compound, symmetry, functional, transverse sound speed [km/s]
ZnV₂O₆ (zinc metavanadate), P1̄, ML-r2SCAN, 3.33
Zr₂Al₇FeNi₄, P3̄, ML-r2SCAN, 3.76